Machine-learning estimates, not calculations

With ML-HSE06, we obtain for the N_O-Na_i complex in theta-Al2O3 (C2/m) (remark: shallow levels aren't counted) a thermodynamic +2/+1 level above the valence band of 0.71 eV.
Calculations on Al on Ge's site next to La on Ge's site in rutile GeO2 with surrogate HSE06 (remark: shallow levels aren't counted) yield a distance of the -1/-2 level below the conduction band of 2.21 eV.
With estimated HSE06, we obtain for a complex of the N vacancy and a Co_i interstitial in wurtzite GaN (P63mc) (remark: shallow levels aren't counted) a ε(+1/0) above the valence band maximum of 2.63 eV.
Calculations on Fe on Hf's site next to Sc on Hf's site in monoclinic HfO2 with surrogate HSE06 yield an energy lowering upon pairing, Fe_Hf(+1) + Sc_Hf(+1) → Fe_Hf–Sc_Hf(+2) of 0.17 eV.
With surrogate HSE06, we obtain for the first-neighbour pair formed by the Br-on-Te substitution and C occupying one Cd site in zinc-blende CdTe a binding energy (positive if they attract) (Fermi level at the conduction band's bottom) of 0.69 eV.
With ML-predicted HSE06, we obtain for a Cu_Sn substitution paired with indium in place of one tin atom in alpha-SnO (P4/nmm) (remark: shallow levels aren't counted) a 0/-1 transition level relative to the CBM (downward) of 0.27 eV.
With surrogate HSE06, we obtain for N on C's site next to Te on Si's site in 3C-SiC (F-43m) a complex binding energy for total charge +2 of -0.67 eV.
Calculations on the C_O-I_O pair in monoclinic Ga2O3 with ML-predicted HSE06 yield a binding energy (positive if they attract) (C_O(-2) + I_O(+1) → C_O–I_O(-1)) of 1.37 eV.
Calculations on the Cd-on-Si substitution and the Au-on-Si substitution on neighbouring sites in diamond cubic Si (Fd-3m) with ML-predicted HSE06 yield a binding energy (Fermi level at the valence band's top) of 1.51 eV.
With ML-estimated HSE06, we obtain for Sn occupying one Ti site in the first coordination shell of one Mg atom in place of a host Ti atom in rutile (TiO2) (remark: shallow levels aren't counted) a transition level above valence band (0/-2) of 0.47 eV.
Calculations on the nearest-neighbour configuration of Ni at an interstitial site and Sb substituting for B in zinc-blende BAs with ML-estimated HSE06 yield a binding energy at E_F = mid-gap of -0.05 eV.
Calculations on Bi on Ge's site next to interstitial Co in diamond-cubic Ge (Fd-3m) with ML-estimated HSE06 yield a stabilization energy of the pair in Bi_Ge(+1) + Co_i(+1) → Bi_Ge–Co_i(+2) of -0.34 eV.
Calculations on a nearest-neighbor pair of a Fe interstitial and a Cu_i interstitial in cubic BN with ML-HSE06 (remark: shallow levels aren't counted) yield a transition level above valence band (+4/+3) of 0.18 eV.
With estimated HSE06, we obtain for the Lu_La-Sr_La pair in hexagonal La2O3 (P-3m1) a binding energy (positive if they attract) (Fermi level at the conduction band's bottom) of -0.07 eV.
Calculations on a complex of a single Hf atom replacing Zn and one Y atom in place of a host Ga atom at nearest-neighbour separation in InGaZnO4 (P2/m) (an ordered alloy) with estimated HSE06 yield a binding energy (positive if they attract) (between neutral defects) of 0.16 eV.
With ML-HSE06, we obtain for Ba on Mg's site next to Se on O's site in MgO (Fm-3m) a binding energy (positive if they attract) (Ba_Mg(+1) + Se_O(+3) → Ba_Mg–Se_O(+4)) of 0.64 eV.
With ML-predicted HSE06, we obtain for Cl on N's site next to Cl on O's site in Si2N2O (Cmc21) (remark: shallow levels aren't counted) a transition level above valence band (+3/+1) of 2.85 eV.
With surrogate HSE06, we obtain for migration of interstitial B in Y3Al5O12 (Ia-3d) (garnet, charge -1) a diffusion barrier of 1.38 eV.
Calculations on Re atom at an interstitial site [+1] in MoS2 (bulk 2H) with surrogate r2SCAN yield a migration energy of 1.51 eV.
With ML-HSE06, we obtain for Ba on Zr's site next to P on O's site in m-ZrO2 a E_B (neutral) of 3.83 eV.
Calculations on one Ta atom in place of a host Cu atom and a single Ga atom replacing O side by side in Cu2O (Pn-3m) with ML-estimated HSE06 yield a fixed-charge binding energy for Ga_O(-1) + Ta_Cu(+1) → Ga_O–Ta_Cu(0) of 1.44 eV.
Calculations on the Ag_Al-B_Al pair in wurtzite AlN with ML-estimated HSE06 yield a binding energy (Fermi level at the conduction band's bottom) of 0.36 eV.
With ML-predicted HSE06, we obtain for the Cl interstitial, q = -1 in Y2O3 (Ia-3) (bixbyite) a migration barrier of 1.56 eV.
Calculations on Sr_i, q = +2 in ZrSiO4 (zircon-type) with ML-HSE06 yield a hopping barrier for long-range diffusion of 0.33 eV.